Task: estimate the ML-RPBE result for the (10-10) facet of TaNbSi4 (P6222, No. 180).
Answer: adsorption energy of O by RPBE -1.46 eV

Q: What does an ML model of the study of adsorption in HSE06 (starting from r²SCAN's structures) give for the (0001) facet of Y3Ti2N3 (R-3m, No. 166)?
A: The adsorption energy of H by HSE06 is -1.48 eV.

Task: estimate the ML-DFT-r2SCAN result for the (10-17) surface of Sc2Co3Si (R-3m).
Answer: adsorption energy of F by r2SCAN -2.45 eV

Task: estimate the ML-RPBE result for the (10-10) facet of La3MgGaSe7 (P63, No. 173).
Answer: adsorption energy of C by RPBE 4.43 eV

Task: estimate the ML-DFT-r2SCAN result for the (20-1) facet of Sn2InTe3 (C2/m, No. 12).
Answer: adsorption energy of N by r2SCAN 1.57 eV

Task: estimate the ML-DFT-r2SCAN result for the (100) facet of GeSiS3 (P21/c, No. 14).
Answer: adsorption energy of F by r2SCAN 0.72 eV

Task: estimate the ML-RPBE result for the (11-21) facet of Si2Ni4Ge3Sb (P-62m, No. 189).
Answer: adsorption energy of N by RPBE 0.24 eV

Task: estimate the ML model of the study of adsorption in HSE06+D4 (starting from r²SCAN's structures) result for the (110) facet of Ag2V2Ru (I4/mmm, No. 139).
Answer: adsorption energy of H by HSE06+D4 -0.94 eV

Q: What does ML-RPBE give for the (116) facet of IrAl3 (I4/mmm, No. 139)?
A: The adsorption energy of CH3 by RPBE is 0.49 eV.

Q: What does ML-RPBE give for the (001) facet of Fe9Ge6Mo2Ir4Pb3 (P21/m, No. 11)?
A: The adsorption energy of S by RPBE is -0.34 eV.

Task: estimate the ML-RPBE result for the (111) facet of BaPt2 (Fd-3m, No. 227).
Answer: adsorption energy of H by RPBE -0.99 eV

Task: estimate the ML-RPBE result for the (11-20) surface of ZrNi3Ge2 (R3m).
Answer: adsorption energy of CH3 by RPBE 0.39 eV